Properties predicted by machine learning (not simulated directly).

ZrO2-B2O3-SiO2 glass (molar ratio 80.6:7.5:11.8)
functional: ML-r²SCAN+rVV10
remark: a learned potential made the glass
mass density: 4.80 g/cm³